Estimated by a model fitted to DFT

## BN in F-43m, I_N-Mg_B pair
estimated HSE06 results
Fermi-level-dependent binding energy at the valence band's top: 1.54 eV

## β-Ga2O3 in C2/m, interstitial C next to interstitial Li
estimated HSE06 results
remark: shallow levels aren't counted
+2/+1 level below the conduction band minimum: 1.42 eV

## wurtzite AlN in P63mc, B on Al's site next to O on N's site
ML-predicted HSE06 results
complex binding energy for total charge +1: 0.73 eV

## monoclinic HfO2, complex of an extra, interstitial chromium atom and an oxygen interstitial
estimated HSE06 results
association energy for Cr_i(+3) + O_i(0) → Cr_i–O_i(+3): 0.35 eV

## α-quartz SiO2, interstitial N as a nearest neighbour of Li on the Si sublattice
ML-estimated HSE06 results
remark: shallow levels aren't counted
E(0/-1) − E_VBM: 2.84 eV

## alpha-Al2O3 in R-3c, complex of substitutional Ge on the Al site and one Sb atom in place of a host Al atom at nearest-neighbour separation
surrogate HSE06 results
binding energy (positive if they attract) (Ge_Al(-3) + Sb_Al(-2) → Ge_Al–Sb_Al(-5)): -0.49 eV

## rock-salt MgO, B_Mg-S_O pair
estimated HSE06 results
remark: shallow levels aren't counted
location of ε(+3/+1) above the valence band edge: 0.59 eV

## zinc-blende AlAs, 1NN complex of substitutional Sb on the Al site with Ta at a site normally held by Al
ML-predicted HSE06 results
complex binding energy for total charge +1: 0.38 eV

## rutile GeO2 in P42/mnm, first-neighbour pair formed by the Ta-on-Ge substitution and the Sb-on-Ge substitution
surrogate HSE06 results
binding energy for E_F pinned at the conduction band's bottom: -0.22 eV

## rutile SnO2 in P42/mnm, Be on the Sn sublattice and a single K interstitial side by side
ML-predicted HSE06 results
binding energy, neutral complex from neutral partners: 3.02 eV

## ZnTe in F-43m, P_i carrying total charge +1, zinc-blende
ML-estimated r2SCAN results
diffusion barrier: 0.49 eV

## Hf0.5Zr0.5O2 in hafnia's polar orthorhombic form, with Hf and Zr in alternate (001) planes, complex of iron in place of one hafnium atom and substitutional indium on the hafnium sublattice
surrogate HSE06 results
binding energy associated with Fe_Hf(-3) + In_Hf(-1) → Fe_Hf–In_Hf(-4): -0.32 eV

## diamond cubic Si in Fd-3m, single Al atom replacing Si next to Pd on the Si sublattice
estimated HSE06 results
binding energy (positive if they attract) (between neutral defects): 1.27 eV

## β-Si3N4 in P63/m, B on Si's site next to Be on Si's site
estimated HSE06 results
complex binding energy for total charge -2: -0.1 eV

## alpha-GaN, Mn_Ga-Sr_Ga complex
surrogate HSE06 results
binding energy (Fermi level at the conduction band's bottom): -0.4 eV

## SrTiO3, -1 state of the interstitial F atom, tetragonal
ML-HSE06 results
migration barrier: 1.04 eV